# Machine-learning estimates for materials that may not exist (not calculations)

RuNi₄Ga₆La [P-3m1] by ML-revTPSS -> magnetization M 0.00 Bohr magnetons per atom
Cu₁₂Sc₃BiSe₁₈ [R-3] by ML-r2SCAN+rVV10 -> magnetization M 0.00 Bohr magnetons per atom
MgAg6Sb [P4/mmm] by ML-r2SCAN+rVV10 -> magnetization M 0.00 Bohr magnetons per atom
Ti₂Cu₃Si₃P₆ [I-43m] by ML-r2SCAN+rVV10 -> magnetization M 0.00 Bohr magnetons per atom
Au₆MgV [P4/mmm] by ML-r2SCAN -> magnetization M 0.00 Bohr magnetons per atom
ZrURe4 [F-43m] by ML-r2SCAN -> magnetization M 0.03 Bohr magnetons per atom
Ag₉B₃Mo₂Se₁₄ [I-42m] by ML-r2SCANh -> magnetization M 0.00 Bohr magnetons per atom
CuIr₂W₂TaB₃ [Amm2] by ML-r2SCAN -> magnetization M 0.00 Bohr magnetons per atom
Mg5Ag2Ga [Pbam] by ML-r2SCAN -> magnetization M 0.00 Bohr magnetons per atom
TaCr₃O₆ [R3] by ML-r2SCAN+U -> magnetization M 0.00 Bohr magnetons per atom
AlCo₄La₂Ge₃ [P-4m2] by ML-r2SCAN -> magnetization M 0.00 Bohr magnetons per atom
Cu₄Ni₄Sr₃ [Immm] by ML-r2SCAN+rVV10 -> magnetization M 0.00 Bohr magnetons per atom
CoBa₂O₂I₂ [C2/m] by ML-HSEsol -> magnetization M 0.00 Bohr magnetons per atom
La₂Ca₂O₅ [P6₃/mmc] by ML-r2SCAN -> magnetization M 0.00 Bohr magnetons per atom
AuTlSe₂ [I-42d] by ML-r2SCAN+rVV10 -> magnetization M 0.00 Bohr magnetons per atom
CaSb₄Ir₃Ru₃ [P-6m2] by ML-r2SCAN -> magnetization M 0.00 Bohr magnetons per atom
Ir₆CrSc₁₇O₃₆ [P1] by ML-r2SCAN -> magnetization M 0.04 Bohr magnetons per atom
Ga₄Al₃Nb₄Ge [P3₂12] by ML-r2SCAN+rVV10 -> magnetization M 0.00 Bohr magnetons per atom
Rh₄Pd₂ZnCaO₁₂ [C2/c] by ML-r2SCAN+U -> magnetization M 0.01 Bohr magnetons per atom
MnGa₃Se₄ [I-43m] by ML-r2SCAN+rVV10 -> magnetization M 0.48 Bohr magnetons per atom
Ca₈TiIn₃ [R3m] by ML-r2SCAN -> magnetization M 0.01 Bohr magnetons per atom
TaScSr₂N₄ [I-4] by ML-HSE06 -> magnetization M 0.00 Bohr magnetons per atom
La5Si2Ge3P2Au3 [Cmcm] by ML-r2SCAN+rVV10 -> magnetization M 0.00 Bohr magnetons per atom
ZnNaAs [F-43m] by ML-r2SCAN -> magnetization M 0.00 Bohr magnetons per atom